These calculated values have been blurred a little, so none is exact.

[approximate r2SCAN] The unrelaxed work of separation for largely disordered Al3Be on amorphous ZrO2 with 4.5 O/nm² between them (remark: a learned potential made the glass) is about 3.6 J/m².
The approximate r2SCAN functional places the unrelaxed work of separation for Al3Ir on amorphous HfO2 (remark: a learned potential made the glass) at 2.63 J/m².
Going by approximate r2SCAN, the unrelaxed work of separation for a-ZrO2 covered by crystalline NbW, interfacial oxygen 2 nm⁻² (remark: a learned potential made the glass) should be 4.01 J/m².
Modelling monolayer MoSe2 on Sb(0001) with approximate r2SCAN+rVV10, one finds that the unrelaxed work of separation is 0.3 J/m².
The approximate r2SCAN+rVV10 prediction for the unrelaxed work of separation of a Co(10-10) contact to GaSe monolayer is 0.57 J/m².
The short answer is that the approximate r2SCAN unrelaxed work of separation for a-Al2O3 covered by largely disordered BaTa, interfacial oxygen 2 nm⁻² (remark: a learned potential made the glass) is 2.3 J/m².
Question: For a-HfO2 covered by crystalline IrMo, interfacial oxygen 4.5 nm⁻² (remark: a learned potential made the glass), what is the unrelaxed work of separation in approximate r2SCAN? Answer: about 2.5 J/m².
Method: approximate r2SCAN; property: unrelaxed work of separation; structure: Pb3W on amorphous Al2O3 (remark: a learned potential made the glass); value: about 0.15 J/m².
With exchange and correlation described by approximate r2SCAN, the unrelaxed work of separation for a-HfSiO4 covered by crystalline ZrC, interfacial oxygen 4.5 nm⁻² (remark: a learned potential made the glass) is about 1.57 J/m².
Result for a TiSe2 contact to ZrSe3 monolayer, approximate r2SCAN+rVV10 level, unrelaxed work of separation: 0.56 J/m².
For reference, the approximate r2SCAN unrelaxed work of separation for a-HfSiO4 covered by crystalline MoNi (remark: a learned potential made the glass) is about 2.09 J/m².
